Neural-network predictions (not first-principles results)

ML-r2SCAN+rVV10 predicts that BiIn₃ (space group P4/mmm) has an ωp of 8.3 eV. ML-DFT (r2SCAN) gives CoMn₃Ta₂ (space group R3̄m) an ωp of 2.7 eV.